Compound; Functional; Remark; Electron barrier [eV]
Zr2Pd in contact with 4H-SiC (000-1); ML-r2SCAN with HSE06 band edges; this method failed a lab check; 1.2
Tl in contact with 6H-SiC (0001); ML-r2SCAN with HSE06 band edges; this method failed a lab check; 0.9
Pt2Te3 on AlGaN2(10-10); ML-r2SCAN with HSE06 band edges; this method failed a lab check; 2.3
YNi in contact with Si (001), with P segregation; ML-r2SCAN with HSE06 band edges; this method failed a lab check; 0.3
VH2 in contact with AlN (0001); ML-r2SCAN with HSE06 band edges; this method failed a lab check; 1.5
Pd3P on SiGe(110); ML-r2SCAN with HSE06 band edges; this method failed a lab check; 0.7
YGa6 on BAs(001); ML-r2SCAN with HSE06 band edges; this method failed a lab check; 1.1
TaPd3 in contact with H-terminated diamond (001); ML-r2SCAN with HSE06 band edges; this method failed a lab check; 4.8
HfSi2 on ZnO(000-1); ML-r2SCAN with HSE06 band edges; this method failed a lab check; 0.2
V3Ir in contact with InGaP2 (001); ML-r2SCAN with HSE06 band edges; this method failed a lab check; 0.8
TiRh3 in contact with InP (110); ML-r2SCAN with HSE06 band edges; this method failed a lab check; 0.4
Ag3Sb in contact with 6H-SiC (0001); ML-r2SCAN with HSE06 band edges; this method failed a lab check; 1.1
OsB2 in contact with Si (110), with C segregation; ML-r2SCAN with HSE06 band edges; this method failed a lab check; 0.6
ReSi in contact with InAlP2 (001); ML-r2SCAN with HSE06 band edges; this method failed a lab check; 1.2
ScSi in contact with O-terminated diamond (110); ML-r2SCAN with HSE06 band edges; this method failed a lab check; 2.8
Yb in contact with AlGaN2 (10-10); ML-r2SCAN with HSE06 band edges; this method failed a lab check; 1.9
ScAl3 in contact with Si (110), with F segregation; ML-r2SCAN with HSE06 band edges; this method failed a lab check; 0.3
ZrZn in contact with Ga2AsP (001); ML-r2SCAN with HSE06 band edges; this method failed a lab check; 0.9
TiAl2 on Si(001); ML-r2SCAN with HSE06 band edges; this method failed a lab check; 0.3
YNi in contact with AlSb (001); ML-r2SCAN with HSE06 band edges; this method failed a lab check; 0.6
ScH2 in contact with O-terminated diamond (111); ML-r2SCAN with HSE06 band edges; this method failed a lab check; 3.9
YRh5 on ZnO(0001); ML-r2SCAN with HSE06 band edges; this method failed a lab check; -0.4
Rh2P on GaSb(110); ML-r2SCAN with HSE06 band edges; this method failed a lab check; 0.3
TiCu2Al in contact with H-terminated diamond (001); ML-r2SCAN with HSE06 band edges; this method failed a lab check; 4.9